Machine-learning estimates for possibly hypothetical materials (not calculations):

monoclinic Sc3CoSi3 [C2/m], pair of Co_Si and Si_Co antisite defects, charge: 0 by ML-r²SCAN => defect formation energy E_form of a closely spaced antisite pair 1.9 eV
orthorhombic KNaTe [Pnma], Nd replacing Na by ML-r2SCAN+rVV10 with HSE06 band edges (remark: further charges may be stable; 4f levels left out) => ε(0/+) − Ev 2.8 eV
PtSe2 [P-3m1], Pt and Se on each other's sites, charge: 0 by ML-r2SCAN+rVV10 => defect formation energy E_form of a closely spaced antisite pair 2.8 eV
Li2O(110) with a Ni(001) overlayer by ML-r2SCAN+rVV10 with HSE06 band edges => electron Schottky barrier 3.5 eV